{"compound": "CaHgTi2O6", "space_group": "P-1", "method": "ML-HSE06", "optical dielectric constant": 4.38}